Estimates for ideal, clean interfaces

[ML-r²SCAN+rVV10] ScB2(0001) on a cubic ZrO2(111) substrate (remark: this method failed a lab check: work of separation): work of separation = 2.09 J/m²
[ML-r²SCAN+rVV10] Nb(110) on a Cu3Au(111) substrate: work of separation = 3.71 J/m²
[ML-r²SCAN+rVV10] Fm-3m LaSb(100) on P63/mmc SrAgP(0001) (remark: this method failed a lab check: work of separation): work of separation = 0.92 J/m²
[ML-r²SCAN+rVV10] SiSe2(010) on a cubic GeTe(110) substrate: work of separation = 0.22 J/m²
[ML-r²SCAN+rVV10] NaO(0001) on a Cs2O(0001) substrate: work of separation = 0.18 J/m²
[ML-r²SCAN+rVV10] Ni3Si(111) on a hexagonal MoS2(0001) substrate (remark: this method failed a lab check: work of separation): work of separation = 1.09 J/m²
[ML-r²SCAN+rVV10] RbI(100) on an IrAs3(100) substrate: work of separation = 0.22 J/m²
[ML-r²SCAN+rVV10] CoAl(110) on a La10Si8O3(10-10) substrate: work of separation = 2.51 J/m²
[ML-r²SCAN+rVV10] Pm-3m Ni3Ge(100) on Pm-3m BaSnO3(100) (remark: this method failed a lab check: work of separation): work of separation = 2.72 J/m²
[ML-r²SCAN+rVV10] YB6(110) on a cubic ZrO2(110) substrate (remark: this method failed a lab check: work of separation): work of separation = 1.59 J/m²
[ML-r²SCAN+rVV10] HfSi(110) on a NbSe2(0001) substrate: work of separation = 1.27 J/m²
[ML-r²SCAN+rVV10] FePt(101) on a GdScO3(110) substrate (remark: this method failed a lab check: work of separation): work of separation = 1.3 J/m²
[ML-r²SCAN+rVV10] Fm-3m Pd(110) on Fm-3m HoS(100): work of separation = 2.99 J/m²
[ML-r²SCAN+rVV10] VH2(111) on a KAlF4(102) substrate (remark: this method failed a lab check: work of separation): work of separation = 0.35 J/m²
[ML-r²SCAN+rVV10] C2/m Nb2Se(001) on Pbcn W2C(111): work of separation = 2.62 J/m²
[ML-r²SCAN+rVV10] I4/mmm Th2N2Te(103) on Pm-3m CsCl(110): work of separation = 0.38 J/m²